Estimates, from a fitted model

Columns: ML-estimated hardness [GPa]; ML-estimated heat of formation [eV per atom]
W0.15Ag0.1125Cu0.0375Te0.7 is 1.5, -0.06
Sc5Ge3 is 7.2, -0.96
Co4SiC4 is 12, 0.03
SrGdTlSe3 is 1.6, -1.75
Ru0.376Co0.024Fe0.4Cr0.2 is 4.4, 0.01
Gd4AlCo4Si3Rh9 is 6.8, -0.78
Cr2GaNi is 4.9, -0.18
Ca0.25Cu1.67O0.78N0.3 is 3.4, -0.69
TaNaN2 is 10, -1.08
Nb2C is 10, -0.60
LiBrO3 is 2.6, -0.74